the CuAl2/SiGe (110) contact was studied in ML-r2SCAN, where its interfacial energy γ equals 1.00 J/m^2.

Cu2ZnSnSe4 (100) on rhombohedral MoS2 (0001) was studied in ML-r²SCAN+rVV10 (remark: this method failed a lab check), where its W_sep equals 0.18 J/m^2.

Within ML-r2SCAN, the Co(F) alloy at 800 K is found to have a grain boundary segregation free energy of -1.25 eV.

The (110) surface of KPdVO4 (C2/m) was studied in ML-r2SCAN, where its specific surface energy equals 0.40 J/m^2.

Ca2TiPbSi2O10 (P-1) was studied in ML-r2SCAN, where its directionally averaged lattice thermal conductivity κl at 300 K for a monoisotopic composition (Peierls–Boltzmann equation, r2SCAN) equals 2.58 W/mK.

the Ca4As2O (001)/Cu3TaSe4 (110) heterointerface was studied in ML-r²SCAN+rVV10 with HSE06 band edges, where its VBM of Ca4As2O relative to Cu3TaSe4 equals 1.01 eV.

Within ML-r2SCAN, Al5CuS8 (P-42m) is found to have a directionally averaged lattice thermal conductivity κl at 300 K for a monoisotopic composition (Peierls–Boltzmann equation, r2SCAN) of 8.7 W/mK.

ClSF (Pm) was studied in ML-r²SCAN+rVV10, where its effective mass of a hole (m*h) equals 1.73 m₀.

YCa3Se4 (Pm-3m) was studied in ML-r2SCAN, where its bulk modulus K equals 61 GPa.

amorphous Co51B30Li12La7 oxide was studied in ML-r²SCAN with HSE06's shift (remark: a learned potential made the glass; this method failed a lab check), where its predicted Tauc gap equals 4.07 eV.

CaPdB2O6 (R-3) was studied in ML-r2SCAN, where its predicted Eg equals 2.05 eV.

Within ML-r2SCAN, a (210)-oriented La3GeN surface (Pm-3m) is found to have a vacuum work function of 2.51 eV.

Within ML-r²SCAN and r²SCAN+rVV10, SnAg4MgS5 (Cc) is found to have a low-frequency dielectric constant of 9.8.

a (001)-oriented Zn2HgCu2 surface (I4/mmm) was studied in ML-r2SCAN, where its vacuum work function equals 4.35 eV.

Within an ML model of the study of a defect (r²SCAN+rVV10, against HSE06's band edges), interstitial Ag in PbSe (Fm-3m) (remark: further charges may be stable) is found to have a defect formation energy E_f (EF at midgap, most favorable chemical potentials) of 0.95 eV.

ZnS0.75Se0.25/In0.125Al0.5625Ga0.3125P on InP(001) was studied in ML-HSE06 + spin-orbit coupling (remark: this method failed a lab check), where its CBM of In0.125Al0.5625Ga0.3125P relative to ZnS0.75Se0.25 equals -0.09 eV.

amorphous Zr78Bi10Si6Ti6 was studied in ML-r2SCAN (remark: a learned potential made the glass; the modulus is about 15% above a fully relaxed glass's), where its Young's modulus equals 77 GPa.

the ZrNi2Ga/AlGaSb2 (001) contact was studied in ML-r2SCAN, where its interfacial energy γ equals 0.47 J/m^2.

Within ML-r²SCAN+rVV10, AlNi2LiSe4 (I-42m) is found to have a formation energy per atom of -0.68 eV per atom.

the Cu(H) alloy at 500 K was studied in ML-r2SCAN, where its grain boundary segregation free energy equals -0.22 eV.

Within ML-r²SCAN+rVV10 with HSE06 band edges, Sb on Te's site in HgCd2Te2Se (Cmc21) (in the growth that favours it most) (remark: further charges may be stable) is found to have a defect formation enthalpy with the Fermi energy at midgap of 1.00 eV.

Within ML-r2SCAN, CaBaSiO4 (P2_12_12_1) is found to have a predicted Eg of 5.64 eV.

Within ML-r²SCAN+rVV10 with HSE06 band edges, C2/m NbTe2(20-1) on P21/c As2S3(010) (remark: this method failed a lab check) is found to have a Schottky barrier height for electrons of 1.44 eV.

Within ML-r2SCAN, a (0001)-oriented Ir3Zr5 surface (P6_3/mcm) is found to have an adsorption energy E_ads of H at the r2SCAN level of -1.15 eV.